Neural-network predictions for materials that may not exist.

When Li₅AlF₈ (#212) is calculated with ML-DFT-HSE06, the estimated band gap is 10.2 eV.
When a (111) slab of UCo₂Zn₂₀ (#227) is calculated with ML-DFT-PBEsol, the surface energy is 1.4 J/m2.